La2Mg4NiRu (Amm2) by ML-DFT (r2SCAN) → G 23.7 GPa
Pt7VO16 (C2/m) by ML-r2SCAN+U → G 81 GPa